Neural-network predictions for possibly hypothetical materials (not first-principles results)

ML-r2SCAN gives Br in Cu at 550 K a grain-boundary segregation free energy ΔG_seg of -1.14 eV.

ML-r2SCAN gives the Au(Ga) alloy at 900 K a grain-boundary segregation free energy ΔG_seg of -0.29 eV.

ML-r2SCAN predicts that the Al(O) alloy at 400 K has a grain-boundary segregation free energy ΔG_seg of -0.37 eV.

ML-r2SCAN gives the Ni(B) alloy at 800 K a grain-boundary segregation free energy ΔG_seg of -1.59 eV.

ML-r2SCAN gives Mg in W at 400 K a grain-boundary segregation free energy ΔG_seg of -0.85 eV.

ML-r2SCAN predicts that Cd in hcp Co at 500 K has a grain-boundary segregation free energy ΔG_seg of -0.59 eV.

ML-r2SCAN gives the Pd(Cr) alloy at 450 K a grain-boundary segregation free energy ΔG_seg of -0.07 eV.

ML-r2SCAN gives Zn dissolved in Co (hcp) at 600 K a grain-boundary segregation free energy ΔG_seg of -0.13 eV.

ML-r2SCAN predicts that the Co(Mn) alloy at 750 K has a grain-boundary segregation free energy ΔG_seg of -0.25 eV.

ML-r2SCAN predicts that the Ni(Be) alloy at 700 K has a grain-boundary segregation free energy ΔG_seg of -0.38 eV.

ML-r2SCAN gives the Cu(Mn) alloy at 700 K a grain-boundary segregation free energy ΔG_seg of -0.23 eV.

ML-r2SCAN predicts that the Ti(V) alloy at 500 K has a grain-boundary segregation free energy ΔG_seg of -0.24 eV.

ML-r2SCAN predicts that Mg dissolved in Co (hcp) at 850 K has a grain-boundary segregation free energy ΔG_seg of -0.45 eV.

ML-r2SCAN predicts that the Ni(Ta) alloy at 700 K has a grain-boundary segregation free energy ΔG_seg of -0.51 eV.

ML-r2SCAN gives the Ir(Pd) alloy at 900 K a grain-boundary segregation free energy ΔG_seg of -0.33 eV.

ML-r2SCAN predicts that the Ir(Te) alloy at 750 K has a grain-boundary segregation free energy ΔG_seg of -1.31 eV.

ML-r2SCAN gives Br dissolved in Co (hcp) at 400 K a grain-boundary segregation free energy ΔG_seg of -1.16 eV.

ML-r2SCAN gives Si in Pd at 550 K a grain-boundary segregation free energy ΔG_seg of -0.94 eV.

ML-r2SCAN gives the Ru(Ga) alloy at 500 K a grain-boundary segregation free energy ΔG_seg of -0.53 eV.

ML-r2SCAN gives the Ti(Nb) alloy at 800 K a grain-boundary segregation free energy ΔG_seg of -0.25 eV.

ML-r2SCAN gives the Ag(I) alloy at 550 K a grain-boundary segregation free energy ΔG_seg of -0.64 eV.

ML-r2SCAN predicts that the Co(C) alloy at 850 K has a grain-boundary segregation free energy ΔG_seg of -0.65 eV.

ML-r2SCAN predicts that the Ru(Au) alloy at 500 K has a grain-boundary segregation free energy ΔG_seg of -0.72 eV.

ML-r2SCAN gives the Cu(Bi) alloy at 400 K a grain-boundary segregation free energy ΔG_seg of -1.05 eV.

ML-r2SCAN predicts that the Ru(Sr) alloy at 750 K has a grain-boundary segregation free energy ΔG_seg of -1.65 eV.

ML-r2SCAN predicts that Ti in Ni at 750 K has a grain-boundary segregation free energy ΔG_seg of -0.39 eV.

ML-r2SCAN gives Li in Ru at 550 K a grain-boundary segregation free energy ΔG_seg of -0.51 eV.

ML-r2SCAN predicts that the Ni(Sb) alloy at 850 K has a grain-boundary segregation free energy ΔG_seg of -0.72 eV.

ML-r2SCAN predicts that Br in Ag at 500 K has a grain-boundary segregation free energy ΔG_seg of -0.55 eV.

ML-r2SCAN predicts that Li in Mo at 550 K has a grain-boundary segregation free energy ΔG_seg of -0.58 eV.

ML-r2SCAN gives the Au(H) alloy at 400 K a grain-boundary segregation free energy ΔG_seg of -0.15 eV.

ML-r2SCAN predicts that the Cu(Tc) alloy at 750 K has a grain-boundary segregation free energy ΔG_seg of -0.29 eV.